| formula | symmetry | method | remark | estimated band gap [eV] |
|---|---|---|---|---|
| Cs8Au3Cl4 | C2/m | ML-hybrid DFT (HSE06) | - | 0.00 |
| MgZn3O8 | P21/c | ML-hybrid DFT (HSE06) | - | 4.36 |
| monoclinic Cs2TeSeS | Cc, no. 9 | ML-hybrid DFT (HSE06) | - | 1.79 |
| tetragonal KNaMgSnSe4 | P-42c, no. 112 | ML-hybrid DFT (HSE06) | - | 2.68 |
| hexagonal Sm2O2S | P63/mmc, no. 194 | ML-hybrid DFT (HSE06) | 4f levels left out | 3.85 |
| monoclinic EuYSi2O7 | C2, no. 5 | ML-hybrid DFT (HSE06) | - | 3.39 |
| triclinic BaMg2Ge2O10 | P-1, no. 2 | ML-GW (G₀W₀@r2SCAN) | - | 6.39 |
| Rb3AcSb2O8 | P-3m1 | ML-hybrid DFT (HSE06) | - | 4.60 |